Estimates, from a fitted model

Each compound, then its ML-estimated formation enthalpy per atom [eV atom⁻¹]
Eu3PO7: -3.32
CeC2O6: -2.20
SmClTe: -2.06
TlBr3: -0.58
Rh2Mn: -0.23
In1.81Pt0.19: -0.18
SbAuO4: -0.90
PtK2I4: -1.06
FSSc: -3.09
Fe2Si2Ag12SnSe14: -0.30
AlNdH6: -0.32
AlNiCo2 [Fm-3m]: -0.32
Zn(SbF6)F: -2.45
Hg3Ta2K2TeO12: -1.83
BiSn: -0.06
AgCSP: 0.18
Ag3TlLu3Cs6Cl19: -2.07
H2Mn: -0.12
NaCePb3Cl3F7: -2.69
PtBr2: -0.32
Ir0.94Co0.06O2: -0.87
BiMn2 [P-62c]: 0.04
YClS: -2.52
PtSe: -0.32